About these data: all values are estimated by a machine-learned model of the named method and are neither calculated nor measured. Some random noise has been added.

For a system consisting of AgMg(110) deposited over 9.0 atoms of F per square nanometre on ilmenite-type ZnTiO3(0001) (remark: not checked against measurements), the ML-predicted r2SCAN relaxed work of separation (cost per unit area of detaching the film, with the impurity on the more favourable face) is 0.8 J/m².
If you need the binding energy of the added interstitial for the complex formed when interstitial Ta joins a dopant-vacancy complex of composition Sn2V in germanium (remark: all defects neutral), ML-predicted HSE06 gives about 2.92 eV.
Based on ML-predicted HSE06, the binding energy (drop in energy from two distant neutral defects to one neutral pair) for the Co-on-Si substitution as a nearest neighbour of an extra Au atom between lattice sites in silicon is estimated at about 2.24 eV.
We consider Ti-ended tetragonal perovskite-type PbTiO3(100) covered first with S at a dose of 9.2e14 cm^-2 and then with Au(111) (remark: this method failed a lab check: a work of adhesion's change between two substrates), for which the ML-predicted r2SCAN+rVV10 work of adhesion (energy per area to part the interface into relaxed surfaces, leaving the impurity where the energy is lower) is 0.6 J/m².
ML-predicted r2SCAN+rVV10 puts the relaxed separation work (lower of the values for leaving the impurity on the film or on the substrate) for tetragonal zirconia-type HfO2(101) covered first with O at 4.5 atoms per nm² and then with CuAu(101) (remark: this method failed a lab check: a work of adhesion's change between two substrates) at about 1.2 J/m².
What does ML-predicted HSE06 give for the binding energy (neutral pair relative to its separate neutral parts, positive if bound) of Sb at a site normally held by S immediately neighbouring the Ag-on-Zn substitution in ZnS (F-43m)? 0.8 eV.
Density functional theory with ML-predicted HSE06 puts the neutral-interstitial binding energy for a vacancy with four C on neighbouring lattice sites in silicon after capturing Cl at an interstitial site at about 3.4 eV.
Our ML-predicted HSE06 estimate of the pairwise binding energy for a complex of a vacancy on the In sublattice and an interstitial Au atom at nearest-neighbour separation in In2O3 (Ia-3) (remark: all defects neutral) is about 5.88 eV.
For Ag3Sn on Ge(001) with the B-on-Ge substitution at the interface (remark: an idealized interface), the segregation energy per dopant atom expected from ML-predicted r2SCAN is about -0.3 eV.
If you need the relaxed work of separation (cost per unit area of detaching the film, with the impurity on the more favourable face) for NiAl(110)/N-ended ε-Fe2N-type Ta2N(-12-11) with an amount of Cl equivalent to 0.88 ML between film and substrate (remark: this method has passed no lab check, and failed one on pairs that react), ML-predicted r2SCAN+rVV10 gives 1.9 J/m2.
When TaN(10-11) (ε-TaN structure) coated with Sb(0001), with C at a coverage of 3/4 ML at the boundary (remark: not checked against measurements) is treated with ML-predicted r2SCAN, the relaxed work of separation (cost per unit area of detaching the film, with the impurity on the more favourable face) is 0.21 J/m2.
The ML-predicted r2SCAN number for the interfacial segregation energy (energy at the preferred interface site, taking the semiconductor interior as zero) of a single C atom replacing Si at the buried interface of Nb-covered Si(110) (remark: an idealized interface) is -1.6 eV.
We consider a vacant site bordered by three C in substitutional positions in germanium, for which the ML-predicted HSE06 cluster binding energy (isolated neutral vacancy and dopants minus the neutral cluster) is 0.4 eV.
Density functional theory with ML-predicted r2SCAN+rVV10 puts the work of separation (relaxed separated slabs minus the joined interface, per unit area, with the impurity on its preferred side) for Os(0001) bonded to Pt-ended delafossite-type PtCoO2(0001) with 2.1 atoms/nm² of Cl in between (remark: this method has passed no lab check, and failed one on pairs that react) at 3.98 J/m2.
